Neural-network predictions for materials that may not exist

With ML-r2SCAN+rVV10 with HSE06 band edges, we obtain for Pm-3m KNiF3(100) on Fm-3m SnF3(100) a valence band offset of the film with respect to the substrate of -0.81 eV.
With ML-r2SCAN+rVV10 with HSE06 band edges, we obtain for I-42d CuAlSe2(110) on P-4m2 CdZnTe2(100) [zincblende (110)] a valence band offset of the film with respect to the substrate of -0.24 eV.
With ML-r2SCAN+rVV10 with HSE06 band edges, we obtain for P63/mmc WSe2(0001) on P4/nmm AgLaOS(001) a valence band offset of the film with respect to the substrate of -0.56 eV.
With ML-r2SCAN+rVV10 with HSE06 band edges, we obtain for Fm-3m BaF2(110) on Pnma GdGaO3(100) (remark: 4f levels left out) a valence band offset of the film with respect to the substrate of -2.24 eV.
With ML-r2SCAN+rVV10 with HSE06 band edges, we obtain for hexagonal molybdenum ditelluride (0001) with an orthorhombic MgTe2O5(001) overlayer a valence band offset of the film with respect to the substrate of 0.00 eV.
Calculations on cubic barium oxide (100) with a cubic lanthanum aluminate (110) overlayer with ML-r2SCAN+rVV10 with HSE06 band edges yield a valence band offset of the film with respect to the substrate of -1.92 eV.
Calculations on P63/mmc MgMoN2(0001) on Fd-3m Si(100), fit 2 with ML-r2SCAN+rVV10 with HSE06 band edges yield a valence band offset of the film with respect to the substrate of 0.52 eV.
With ML-r2SCAN+rVV10 with HSE06 band edges, we obtain for orthorhombic BaCu2Se2(100) with a cubic silver oxide (110) overlayer a valence band offset of the film with respect to the substrate of -0.50 eV.
With ML-r2SCAN+rVV10 with HSE06 band edges, we obtain for M'-GdTaO4(001) with a rosiaite-type lead metaantimonate (10-11) overlayer, lattice match 3 (remark: 4f levels left out) a valence band offset of the film with respect to the substrate of 1.03 eV.
Calculations on orthorhombic lead zirconate (001) with an orthorhombic calcium titanate (100) overlayer with ML-r2SCAN+rVV10 with HSE06 band edges yield a valence band offset of the film with respect to the substrate of -1.17 eV.
With ML-r2SCAN+rVV10 with HSE06 band edges, we obtain for cubic zinc selenide (110) with a rhombohedral antimony telluride (0001) overlayer a valence band offset of the film with respect to the substrate of 1.20 eV.
With ML-r2SCAN+rVV10 with HSE06 band edges, we obtain for hexagonal SrCuAs(0001) with a perovskite yttrium scandate (001) overlayer a valence band offset of the film with respect to the substrate of -4.49 eV.
With ML-r2SCAN+rVV10 with HSE06 band edges, we obtain for α-B6O(0001) with a zircon-type calcium chromate (100) overlayer a valence band offset of the film with respect to the substrate of -1.50 eV.
Calculations on hexagonal molybdenum ditelluride (0001) with a tetragonal silver indium sulfide (101) overlayer with ML-r2SCAN+rVV10 with HSE06 band edges yield a valence band offset of the film with respect to the substrate of -0.67 eV.
With ML-r2SCAN+rVV10 with HSE06 band edges, we obtain for rhombohedral calcium hexafluoroplatinate (01-12) with a monoclinic tantalum oxynitride (100) overlayer a valence band offset of the film with respect to the substrate of 1.72 eV.
Calculations on Fm-3m CsH(100) on Pnnm RuSb2(110) with ML-r2SCAN+rVV10 with HSE06 band edges yield a valence band offset of the film with respect to the substrate of -0.16 eV.
Calculations on orthorhombic indium phosphate (001) with a rhombohedral indium fluoride (01-12) overlayer with ML-r2SCAN+rVV10 with HSE06 band edges yield a valence band offset of the film with respect to the substrate of -3.20 eV.
Calculations on hexagonal beryllium oxide (11-20) with a sulvanite-type copper vanadium selenide (110) overlayer with ML-r2SCAN+rVV10 with HSE06 band edges yield a valence band offset of the film with respect to the substrate of 3.92 eV.
Calculations on titanium dioxide (110) [P42/mnm] with a cubic cesium hexachloroplatinate (111) overlayer with ML-r2SCAN+rVV10 with HSE06 band edges yield a valence band offset of the film with respect to the substrate of 0.49 eV.
Calculations on hexagonal YCuO2(11-20) with a hexagonal cadmium selenide (10-10) overlayer with ML-r2SCAN+rVV10 with HSE06 band edges yield a valence band offset of the film with respect to the substrate of 0.14 eV.
With ML-r2SCAN+rVV10 with HSE06 band edges, we obtain for cubic potassium manganese fluoride (100) with a trigonal barium antimonate (10-12) overlayer a valence band offset of the film with respect to the substrate of -1.82 eV.
Calculations on tetragonal germanium dioxide (100) with a tetragonal gold(I) iodide (001) overlayer with ML-r2SCAN+rVV10 with HSE06 band edges yield a valence band offset of the film with respect to the substrate of 3.74 eV.
Calculations on orthorhombic molybdenum trioxide (100) with an α-B6O(0001) overlayer with ML-r2SCAN+rVV10 with HSE06 band edges yield a valence band offset of the film with respect to the substrate of 0.89 eV.
With ML-r2SCAN+rVV10 with HSE06 band edges, we obtain for trigonal MgO2H2(0001) with a rock-salt sodium hydride (100) overlayer a valence band offset of the film with respect to the substrate of 1.57 eV.
Calculations on Pbcm PbO(100) on P63/mmc MoTe2(0001) with ML-r2SCAN+rVV10 with HSE06 band edges yield a valence band offset of the film with respect to the substrate of -0.54 eV.
With ML-r2SCAN+rVV10 with HSE06 band edges, we obtain for hexagonal potassium phosphide (0001) with a tetragonal KAgO(101) overlayer a valence band offset of the film with respect to the substrate of -1.68 eV.
Calculations on hexagonal molybdenum diselenide (0001) with an orthorhombic LiC(112) overlayer with ML-r2SCAN+rVV10 with HSE06 band edges yield a valence band offset of the film with respect to the substrate of -1.50 eV.
Calculations on silicon carbide (110) [F-43m] with a tetragonal Sr4As2O(001) overlayer with ML-r2SCAN+rVV10 with HSE06 band edges yield a valence band offset of the film with respect to the substrate of 0.69 eV.
Calculations on cubic SiGe(110) with a tetragonal strontium orthotitanate (001) overlayer, lattice match 2 with ML-r2SCAN+rVV10 with HSE06 band edges yield a valence band offset of the film with respect to the substrate of -3.25 eV.
Calculations on kesterite Cu2ZnGeTe4(001) with a trigonal tin diselenide (0001) overlayer with ML-r2SCAN+rVV10 with HSE06 band edges yield a valence band offset of the film with respect to the substrate of -0.87 eV.
With ML-r2SCAN+rVV10 with HSE06 band edges, we obtain for rhombohedral aluminum fluoride (0001) with a rhombohedral alumina(0001) overlayer, lattice match 3 a valence band offset of the film with respect to the substrate of 3.50 eV.
Calculations on cubic gallium phosphide (100) with a cubic magnesium ditelluride (100) overlayer with ML-r2SCAN+rVV10 with HSE06 band edges yield a valence band offset of the film with respect to the substrate of 0.26 eV.